# Machine-learning estimates for real and hypothetical materials (not calculations)

ML-r2SCAN with HSE06 band edges run on lanthanum tristannide on top of aluminum nitride (000-1) (remark: this method failed a lab check) finished: electron barrier height = 2.93 eV
ML-r²SCAN run on La₄Si₂O₇Te₂Se (02-21) surface in R-3m, No. 166 finished: VBM depth below vacuum = 4.73 eV